Surrogate-model predictions

At the estimated r²SCAN level, interstitial F diffusion in fcc Au shows a migration barrier of 0.3 eV.

According to estimated HSE06, Mn on Al's site next to Ti on Al's site in wurtzite AlN [P63mc] (remark: shallow levels aren't counted) has a transition level above valence band (-1/-2) of 5.53 eV.

At the ML-estimated HSE06 level, vacancy-assisted diffusion of substitutional Te on O sites in rock-salt MgO (+2 charge state) shows a migration barrier of 3.1 eV.

According to ML-predicted HSE06, the Y_Ge–Ca_Ge center in tetragonal GeO2 (remark: shallow levels aren't counted) has a transition level above valence band (+2/+1) of 0.01 eV.

According to ML-r²SCAN, interstitial P diffusion in zinc-blende GaAs (neutral) has a migration barrier of 0.7 eV.

According to surrogate HSE06, the O_i–Na_i center in monoclinic HfO2 [P21/c, #14] has a binding energy (positive if they attract) (Na_i(+1) + O_i(+1) → Na_i–O_i(+2)) of -0.04 eV.

At the ML-HSE06 level, the F_i–P_Si center in zinc-blende SiC shows a binding energy (positive if they attract) (between neutral defects) of 2.64 eV.

According to ML-HSE06, interstitial N diffusion in θ-Al2O3 (+1 charge state) has a migration barrier of 1.81 eV.